ML estimates for materials that may not exist (not simulated directly)

[ML-DFT-r2SCAN] Ti5VGaBiPC3 in P4/mmm, Bi and Ti on each other's sites, charge: 0: defect formation energy E_form of a closely spaced antisite pair = 4.47 eV
[ML-r2SCAN+rVV10 with HSE06 band edges] monolayer ZrS3 on ZrSiSe (remark: this method failed a lab check): Ec − EF at the interface = 0.29 eV
[ML-DFT-r2SCAN] monoclinic Os4Mg2Y2Sr7O22 in C2: rigidity modulus = 74 GPa
[ML-DFT-r2SCAN] monoclinic C6H3O4N2Cl in C2/c: mean linear CTE at 300 K = 22.7 ppm/K
[ML-r2SCAN+rVV10] melt-quenched amorphous Zr0.35W0.29Zn0.19Al0.17O2.01 (remark: a learned potential made the glass): formation energy per atom (E_form) = -2.79 eV atom⁻¹
[ML-DFT-r2SCAN] orthorhombic Ga2NiSr in Cmcm: intrinsic resistivity at 300 K = 22.5 micro-ohm cm
[ML-r2SCAN+rVV10 with HSE06 band edges] NiAl(110) on Ta2O5(100) (B-type pentoxide structure): Ec − EF at the interface = 0.64 eV
[ML-r2SCAN+rVV10] Ba7W5O21 in P-3m1: Drude plasma frequency = 1.45 eV